Rough figures, taken from calculations and perturbed at random

m-zirconium(IV) oxide, ($\mathrm{Nb_{Zr}}$ + $\mathrm{N_{O}}$) complex | approximate HSE06 hybrid DFT (remark: N_O–Nb_Zr(+5) may not be converged) | transition level ε(3+/5+) measured down from the CBM: 4.24 eV
wurtzite gallium mononitride (P6$_{3}$mc), ($\mathrm{Zn_{Ga}}$ + $\mathrm{Mn_{Ga}}$) complex | approximate HSE06 hybrid DFT | transition level ε(2-/-) measured down from the CBM: 0.68 eV
ZnTe (F-43m), Cl on Te's site next to Cl on Te's site | approximate HSE06 hybrid DFT (remark: the host may rearrange around Cl_Te–Cl_Te(0)) | transition level ε(0/2+) measured down from the CBM: 1.52 eV
alpha-quartz silicon(IV) oxide (P3$_{2}$21), ($\mathrm{Na_{i}}$ + $\mathrm{Ga_{Si}}$) complex | approximate HSE06 hybrid DFT (remark: the host may rearrange around Ga_Si–Na_i(-2); Ga_Si–Na_i(-2) may not be converged; some electrons of Ga_Si–Na_i(-2) may be the host's own) | transition level ε(2-/0) measured down from the CBM: 0.86 eV